Values estimated by a neural network for real and hypothetical materials.

[ML-r2SCAN+rVV10] Fr2Tl11Sn2I12Br5 (P4mm): incompressibility = 16 GPa
[ML-r2SCAN] Pd4Cu5Zn (R3m): incompressibility = 167 GPa